Properties predicted by machine learning (not first-principles results)

ML-r2SCAN predicts that Al3 Cu2 Ni1 (space group R3m, No. 160) has an estimated energy gap of 0.00 eV.

ML-r²SCANh predicts that Ge1 N4 Ti1 Zn2 (space group I2₁2₁2₁, No. 24) has a static dielectric constant ε0 of 12.1.